Estimates for ideal, clean interfaces

Calculations on a film of BaBiO3(111) on RuTe2(110) with ML-estimated r2SCAN+rVV10 yield a work of separation of 1.49 J/m².
With ML-estimated r2SCAN+rVV10, we obtain for the Y2Si2O7(111) (thortveitite structure)/Y(0001) interface (remark: this method failed a lab check: a work of adhesion's change between two substrates) a work of separation of 1.57 J/m².
Calculations on a film of In(110) on SrTe(100) with ML-estimated r2SCAN+rVV10 (remark: this method failed a lab check: work of separation) yield a work of separation of 0.47 J/m².
Calculations on Im-3m Ta(110) on I-43d Y2C3(100) with ML-estimated r2SCAN+rVV10 yield a work of separation of 3.02 J/m².
With ML-estimated r2SCAN+rVV10, we obtain for a film of ThRh3(100) on YSi(010) a work of separation of 3.74 J/m².
Calculations on the Si-terminated W5Si3(110) (W5Si3 structure)/Au(001) interface with ML-estimated r2SCAN+rVV10 (remark: this method has passed no lab check, and failed one on pairs that react) yield a work of separation of 2.35 J/m².
With ML-estimated r2SCAN+rVV10, we obtain for the Al-terminated V2AlC(0001) (211 MAX structure)/CuPd(110) interface (remark: this method has passed no lab check, and failed one on pairs that react) a work of separation of 4.15 J/m².
With ML-estimated r2SCAN+rVV10, we obtain for a film of KNdTe2(0001) on Mg3Sb2(10-11) a work of separation of 0.45 J/m².
With ML-estimated r2SCAN+rVV10, we obtain for Fd-3m PrMg2(110) on Pbcn Rh2S3(010) (remark: this method failed a lab check: work of separation) a work of separation of 3.21 J/m².
With ML-estimated r2SCAN+rVV10, we obtain for a film of HfB2(10-11) on AlSb(110) (remark: this method failed a lab check: work of separation) a work of separation of 1.77 J/m².
Calculations on a film of Os(10-11) on Cu3VSe4(100) with ML-estimated r2SCAN+rVV10 (remark: this method failed a lab check: work of separation) yield a work of separation of 1.84 J/m².
Calculations on P63/mmc MnTe(0001) on P-421m BaS3(101) with ML-estimated r2SCAN+rVV10 yield a work of separation of 0.73 J/m².
With ML-estimated r2SCAN+rVV10, we obtain for a film of TbHg(111) on Nb3B2(100) a work of separation of 3.36 J/m².
With ML-estimated r2SCAN+rVV10, we obtain for a film of AuSn(10-11) on SrMg2N2(0001) (remark: this method failed a lab check: work of separation) a work of separation of 1.22 J/m².
Calculations on P63/mmc Ti2GaC(0001) on Pna21 MgSiN2(010) with ML-estimated r2SCAN+rVV10 (remark: this method failed a lab check: work of separation) yield a work of separation of 3.17 J/m².
With ML-estimated r2SCAN+rVV10, we obtain for a film of TiSi2(111) [Fddd] on YAg(100) a work of separation of 2.96 J/m².